{"compound": "Hg₂CdZnMg₄Te₈", "space_group": "#121", "system": "cadmium vacancy defect", "method": "ML-HSE06", "remark": "further charges may be stable", "transition level above valence band (0/-1) [eV]": 0.62}
{"compound": "amorphous Si67Cu18K15 oxide", "method": "ML-r²SCAN with HSE06's shift", "remark": "a learned potential made the glass; this method failed a lab check", "estimated Tauc gap [eV]": 4.65}
{"compound": "CoFe₃Zr₂(12-32) slab", "space_group": "#166", "method": "ML-r2SCAN", "work function [eV]": 3.76}
{"compound": "R-3m B13C2(01-12) on P63mc AlN(11-20)", "method": "ML-r²SCAN+rVV10 with HSE06 band edges", "remark": "this method failed a lab check", "electron barrier [eV]": 2.76}